Surrogate-model predictions for known or invented materials

[ML-r2SCAN+rVV10] bilayer of TiVS₄ (remark: this method failed a lab check): work of separation = 0.34 J/m²
[ML-r2SCAN with HSE06 band edges] K2LiPO4 (C2/m), P vacancy (remark: further charges may be stable): transition level above valence band (0/-1) = 3.3 eV
[ML-HSE06 with spin-orbit coupling] RbSbClF₃ (#2): predicted band gap = 5.3 eV
[ML-HSE06 on a learned potential's paths] Y₂O₃ (#206), Y vacancy hopping, ion charge: 3, path: the easiest: migration barrier = 2.5 eV